Approximate values from a learned model for materials that may not exist (not first-principles results).

ML-r²SCAN+rVV10, from the Fermi surface run on silver titanium arsenide (Ag2TiAs2) (P-3m1) finished: mean plasma frequency = 2.28 eV
ML-r²SCAN+rVV10 run on terbium platinum bromide (Tb7PtBr12) (R-3) finished: plasma frequency = 0.88 eV
ML-r2SCAN run on lanthanum tantalum iridium germanide (La2TaIr4Ge3) (P63/m) finished: plasma frequency = 2.32 eV
ML-r2SCAN run on cobalt rhodium antimonide (Co2RhSb8) (C2/m) finished: plasma frequency = 2.17 eV
ML-r2SCAN run on Sc5Ni2Pt intermetallic (I4/mcm) finished: plasma frequency = 2.07 eV
ML-r2SCAN run on chromium copper gallium nitride (CrCuGaN) (P-3m1) finished: plasma frequency = 2.81 eV
ML-r2SCAN run on Mn2Al11Cu7Ni intermetallic (P4/mmm) finished: plasma frequency = 4.78 eV
ML-r2SCAN run on Sc8Ga2P3N3 (P-3m1) finished: plasma frequency = 2.93 eV